RaIn2Cl2F18 [P212121]; ML-DFT-r2SCAN (remark: without LO-TO splitting); maximum zone-center phonon frequency (no LO-TO splitting) 719 cm-1
lithium pyrosilicate [P-42<sub>1</sub>m]; ML-DFT-r2SCAN (remark: without LO-TO splitting); maximum zone-center phonon frequency (no LO-TO splitting) 1049 cm-1
PbHfSe<sub>4</sub>N<sub>6</sub> [C2]; ML-r²SCAN+rVV10 (remark: without LO-TO splitting); maximum zone-center phonon frequency (no LO-TO splitting) 1829 cm-1
BiZr<sub>6</sub>Mg [Amm2]; ML-r²SCAN+rVV10 (remark: without LO-TO splitting); maximum zone-center phonon frequency (no LO-TO splitting) 232 cm-1
CuPtMn [P6<sub>3</sub>/mmc]; ML-DFT-r2SCAN (remark: without LO-TO splitting); maximum zone-center phonon frequency (no LO-TO splitting) 244 cm-1
ReCs<sub>3</sub>O<sub>4</sub> [I-42m]; ML-r²SCANh (remark: without LO-TO splitting); maximum zone-center phonon frequency (no LO-TO splitting) 855 cm-1
AlFeF<sub>6</sub> [R-3]; ML-r²SCAN+U (remark: without LO-TO splitting); maximum zone-center phonon frequency (no LO-TO splitting) 666 cm-1
C<sub>6</sub>H<sub>2</sub>O<sub>2</sub>Cl<sub>4</sub>·3H<sub>2</sub>O [P-1]; ML-DFT-r2SCAN (remark: without LO-TO splitting); maximum zone-center phonon frequency (no LO-TO splitting) 3226 cm-1
Ba<sub>4</sub>Sb<sub>2</sub>O [I4/mmm]; ML-r²SCANh (remark: without LO-TO splitting); maximum zone-center phonon frequency (no LO-TO splitting) 236 cm-1
Bi3BO6 [Pnma]; ML-DFT-r2SCAN (remark: without LO-TO splitting); maximum zone-center phonon frequency (no LO-TO splitting) 1057 cm-1
B<sub>2</sub>Si<sub>2</sub>O<sub>7</sub> [Fd-3m]; ML-DFT-r2SCAN (remark: without LO-TO splitting); maximum zone-center phonon frequency (no LO-TO splitting) 1193 cm-1
MoAg<sub>3</sub>Cu<sub>3</sub>Nb<sub>3</sub>O<sub>15</sub> [R-3]; ML-DFT-r2SCAN (remark: without LO-TO splitting); maximum zone-center phonon frequency (no LO-TO splitting) 847 cm-1
HfCaBa<sub>2</sub>Se<sub>3</sub>O<sub>2</sub> [P-1]; ML-r²SCAN+rVV10 (remark: without LO-TO splitting); maximum zone-center phonon frequency (no LO-TO splitting) 653 cm-1
Ga<sub>4</sub>Zn<sub>6</sub>Ba<sub>10</sub>Ge<sub>15</sub> [Pbam]; ML-r²SCAN+rVV10 (remark: without LO-TO splitting); maximum zone-center phonon frequency (no LO-TO splitting) 263 cm-1
Ca(VO)2(PO4)2 [P-1]; ML-r²SCAN+U (remark: without LO-TO splitting); maximum zone-center phonon frequency (no LO-TO splitting) 1140 cm-1
zirconium(IV) nitride [I-43d]; ML-DFT-r2SCAN (remark: without LO-TO splitting); maximum zone-center phonon frequency (no LO-TO splitting) 672 cm-1
BeSrTi2O6 [I4mm]; ML-DFT-HSE06 (remark: without LO-TO splitting); maximum zone-center phonon frequency (no LO-TO splitting) 946 cm-1
KSiH<sub>2</sub>As<sub>2</sub>O<sub>6</sub> [Cmc2<sub>1</sub>]; ML-r²SCAN+U (remark: without LO-TO splitting); maximum zone-center phonon frequency (no LO-TO splitting) 3226 cm-1
Sn<sub>8</sub>Zn<sub>9</sub>Al<sub>3</sub>La<sub>12</sub> [P4/mmm]; ML-DFT-r2SCAN (remark: without LO-TO splitting); maximum zone-center phonon frequency (no LO-TO splitting) 244 cm-1
AgAlCr4O8 [F-43m]; ML-DFT-r2SCAN (remark: without LO-TO splitting); maximum zone-center phonon frequency (no LO-TO splitting) 743 cm-1
lanthanum oxide [Ia-3]; ML-DFT-r2SCAN (remark: without LO-TO splitting); maximum zone-center phonon frequency (no LO-TO splitting) 513 cm-1
Bi<sub>15</sub>Nb<sub>8</sub>Cs<sub>2</sub>O<sub>42</sub> [C2/m]; ML-DFT-r2SCAN (remark: without LO-TO splitting); maximum zone-center phonon frequency (no LO-TO splitting) 830 cm-1
Ga2PoS4 [I4/m]; ML-r²SCAN+rVV10 (remark: without LO-TO splitting); maximum zone-center phonon frequency (no LO-TO splitting) 381 cm-1
zinc phosphate [P2<sub>1</sub>/c]; ML-DFT-r2SCAN (remark: without LO-TO splitting); maximum zone-center phonon frequency (no LO-TO splitting) 1141 cm-1
GdLaCa<sub>2</sub>O<sub>6</sub> [Cc]; ML-DFT-r2SCAN (remark: without LO-TO splitting); maximum zone-center phonon frequency (no LO-TO splitting) 697 cm-1
Mg2SiSe4 [Pnma]; ML-DFT-HSE06 (remark: without LO-TO splitting); maximum zone-center phonon frequency (no LO-TO splitting) 468 cm-1
Ru<sub>2</sub>HgCa<sub>4</sub>SrSe<sub>6</sub>O<sub>6</sub> [Cm]; ML-DFT-r2SCAN (remark: without LO-TO splitting); maximum zone-center phonon frequency (no LO-TO splitting) 688 cm-1
InYF<sub>6</sub> [Fm-3m]; ML-DFT-r2SCAN (remark: without LO-TO splitting); maximum zone-center phonon frequency (no LO-TO splitting) 603 cm-1
BiCu2ScO6 [R3]; ML-r²SCAN+U (remark: without LO-TO splitting); maximum zone-center phonon frequency (no LO-TO splitting) 596 cm-1
ZnLaPO [R-3m]; ML-DFT-r2SCAN (remark: without LO-TO splitting); maximum zone-center phonon frequency (no LO-TO splitting) 423 cm-1
TiAgLiO<sub>3</sub> [C2/c]; ML-DFT-HSE06 (remark: without LO-TO splitting); maximum zone-center phonon frequency (no LO-TO splitting) 757 cm-1
Re<sub>3</sub>Tl<sub>3</sub>S<sub>4</sub>I<sub>4</sub> [P4/mmm]; ML-r²SCAN+rVV10 (remark: without LO-TO splitting); maximum zone-center phonon frequency (no LO-TO splitting) 425 cm-1